Estimated by a model fitted to DFT

Calculations on Y at a site normally held by Hf and the Si_O substitutional defect on neighbouring sites in monoclinic HfO2 with ML-predicted HSE06 yield a binding energy (positive if they attract) (Fermi level at mid-gap) of 1 eV. Calculations on an extra Fe atom between lattice sites as a nearest neighbour of a single Na atom replacing Al in θ-Al2O3 (C2/m) with surrogate HSE06 yield a binding energy for all-neutral constituents of 6.66 eV. Calculations on N on Si's site next to interstitial Cr in beta-SiC with ML-predicted HSE06 yield a binding energy for all-neutral constituents of 2.19 eV. Calculations on an interstitial N atom and the Cu_i defect on neighbouring sites in silicon with ML-HSE06 yield a neutral binding energy of 1.65 eV. With estimated hybrid DFT (HSE06), we obtain for Zn on B's site next to interstitial vanadium (V, which isn't a vacancy) in h-BN (P63/mmc) a pairing energy for Fermi energy at the conduction band edge (positive if bound) of 0.62 eV. With ML-estimated HSE06, we obtain for Cl on O's site next to In on Zn's site in zincite (ZnO) a binding energy of the complex formed via Cl_O(+1) + In_Zn(+1) → Cl_O–In_Zn(+2) of -0.79 eV. Calculations on the As_Ge-Ge_i complex in diamond-cubic Ge (Fd-3m) with ML-predicted HSE06 yield a fixed-charge binding energy (q = +3) of -0.42 eV. With ML-predicted HSE06, we obtain for the Ta_Zr-Ta_Zr complex in monoclinic ZrO2 a binding energy of the complex formed via Ta_Zr(0) + Ta_Zr(0) → Ta_Zr–Ta_Zr(0) of 0.16 eV. Calculations on a Mn_Ga substitution paired with interstitial O in monoclinic Ga2O3 with ML-predicted HSE06 yield a binding energy in the neutral charge state of 0.52 eV. Calculations on Ca in place of one In atom paired with Mo replacing an In atom in bixbyite In2O3 (Ia-3) with estimated HSE06 yield a binding energy of the neutral pair of 2.67 eV. Calculations on interstitial F beside N replacing an As atom in ZB GaAs with ML-HSE06 yield a binding energy associated with N_As(0) + F_i(+1) → N_As–F_i(+1) of 0.53 eV.